Machine-learning estimates for real and hypothetical materials (not simulated directly):

When YPd2Sn2 [#129] is calculated with ML-r2SCAN, the total solar absorptance of an opaque surface is 39.7 %.